Estimates, from a fitted model

For each compound: ML-estimated Debye temperature [kelvin]; ML-estimated heat of formation [eV/atom]; ML-estimated volume per atom [Å³]; ML-estimated bulk modulus [GPa]
TbLaSn2Ag2: 260 -0.64 24.7 67
Mg3Sb0.4975Bi1.4625La0.03Te0.01: 180 -0.39 27.3 41.1
CeHfGe3: 290 -0.76 20.7 98
YbCo2Sn9: 230 -0.24 22.6 75
Sn2Pt2S: 210 -0.57 19.60 125
LiLaSb3: 220 -0.79 26.9 53
CsPOC: 150 -0.9 26.2 14.8
P4/nmm CaSn0.95Ge0.05P: 280 -0.8 25.5 48.7
SiPdPt: 280 -0.71 14.13 203
Im-3 Yb0.47Ba0.47Fe4Sb12.07: 290 -0.20 22.6 87
Na2AgP: 260 -0.38 21.9 31.9
SrCu2P2: 340 -0.66 17.07 80
LaSr0.29Ba0.71NiO4: 360 -2.7 13.75 121
Ga2TeI2: 140 -0.59 35.4 17.9
ScIn1.97Si0.03: 250 -0.50 22.5 71
RbLaNb2O7: 370 -3.1 15.05 77